Properties predicted by machine learning for real and hypothetical materials

ML-r²SCAN+rVV10 run on Fm-3m Pt(111) on P-1 HfZrO4(110) [baddeleyite (110)] (remark: this method failed a lab check) finished: work of separation = 1.61 J/m²